Estimated by a model fitted to DFT

ML-predicted r2SCAN+rVV10 gives tetragonal PbF4(001) deposited on trigonal HfS2(0001) a work of separation of 0.22 J/m². ML-predicted r2SCAN+rVV10 predicts that α-W(110) deposited on rhombohedral KLaS2(10-14) (remark: this method failed a lab check: work of separation) has a work of separation of 1.16 J/m². ML-predicted r2SCAN+rVV10 gives I41md NbAs(101) on P21/c Co2Al9(001) a work of separation of 2.95 J/m². ML-predicted r2SCAN+rVV10 gives cubic MgAg(100) deposited on rhombohedral MgAl2Se4(0001) (remark: this method failed a lab check: work of separation) a work of separation of 0.37 J/m².